Predictions of a model fitted to DFT for materials that may not exist

Calculations on Zr<sub>8</sub>Ni<sub>8</sub>Te<sub>5</sub>Se<sub>35</sub> (space group Pnma) with ML-r²SCAN+rVV10 yield a shear modulus μ of 22.4 GPa.
With ML-r2SCAN meta-GGA, we obtain for AuZn2Sn4 (space group R-3m) a shear modulus μ of 18.9 GPa.
Calculations on Th<sub>2</sub>TcAuSnTe (space group Cmm2) with ML-r2SCAN meta-GGA yield a shear modulus μ of 38.2 GPa.
With ML-r²SCAN+rVV10, we obtain for Zn<sub>2</sub>GeSiP<sub>4</sub> (space group I-4) a shear modulus μ of 58 GPa.